Estimated by a model fitted to DFT

Compound & Theory & Remark & Work of separation [J/m²] \\
\hline
V$_6$C$_5$(0001) (P3$_1$12)/ThRh$_3$(111) (Pm$\bar{3}$m) junction & estimated r²SCAN+rVV10 & - & 4.83 \\
Cmce KO(111) on P63/mmc BaAgSb(0001) & estimated r²SCAN+rVV10 & - & 0.93 \\
MoB$_2$(10$\bar{1}$4) (R$\bar{3}$m)/TaB$_2$(10$\bar{1}$2) (P6/mmm) junction & estimated r²SCAN+rVV10 & - & 3.12 \\
Zr$_2$Si(101) (I4/mcm)/MgB$_9$N(01$\bar{1}$5) (R$\bar{3}$m) junction & estimated r²SCAN+rVV10 & this method failed a lab check: work of separation & 4.03 \\
Ti$_3$Al(10$\bar{1}$0) (P6$_3$/mmc)/Mg$_2$Sn(111) (Fm$\bar{3}$m) junction & estimated r²SCAN+rVV10 & this method failed a lab check: work of separation & 1.96 \\
Fm-3m ThN(100) on Cmcm ZrSi(111) & estimated r²SCAN+rVV10 & - & 1.76 \\
Im-3m Li(100) on I4/mmm Y2BiO2(103) & estimated r²SCAN+rVV10 & - & 1.16 \\
Zn(0001)/W-terminated W$_2$B(001) (CuAl2 structure) stack & estimated r²SCAN+rVV10 & this method has passed no lab check, and failed one on pairs that react & 3.51 \\